Crystal; Symmetry; Case; Functional; Remark; Result
ordered Mg0.5Zn0.5Te; I-42d; Zn-on-Te antisite defect (Zn_Te); ML-DD-RSH-CAM; further charges may be stable; transition level above valence band (0/-1) 2.40 eV
non-crystalline Ta0.31Si0.27Al0.25Mg0.17O1.86; -; -; ML-r2SCAN with HSE06's shift; "a learned potential made the glass; this method failed a lab check"; predicted Tauc gap 5.16 eV
Y2Pt3P; Fmmm; -; ML-r2SCAN; -; plasma frequency 2.91 eV
SrP2; Pmma; -; ML-r2SCAN; -; shear modulus 24.6 GPa
V12Ge3As; Pmmm; -; ML-r2SCAN; -; bulk modulus 197 GPa
LiAgCl2; R-3m; -; ML-r2SCAN; -; mean electron effective mass 0.42 electron masses
Nb2AlC on an InAlAs2(001) substrate; -; -; ML-r2SCAN; -; interface energy 0.60 J/m²
hexagonal ZnO(0001)A with a monoclinic BiO2(111) overlayer; -; -; ML-r2SCAN+rVV10 with HSE06 band edges; -; valence offset (film less substrate) -0.59 eV
BiInO3(001) (Pcca) with an antifluorite Li2O(111) overlayer; -; -; ML-r2SCAN+rVV10 with HSE06 band edges; -; valence offset (film less substrate) 0.42 eV
interface of In0.25Ga0.75As0.3125Sb0.6875 with InAs1−xSbx (x = 0.1875), pseudomorphic on AlSb(001); -; -; ML-HSE06 with spin–orbit coupling; this method failed a lab check; hole barrier from the first layer into the second 0.32 eV
Ga on diamond(110); -; -; ML-r2SCAN with HSE06 band edges; this method failed a lab check; electron barrier 4.32 eV
rhombohedral KYS2(10-14) on rhombohedral InGaZnO4(11-20); -; -; ML-r2SCAN+rVV10; this method failed a lab check; work of separation 1.18 J/m²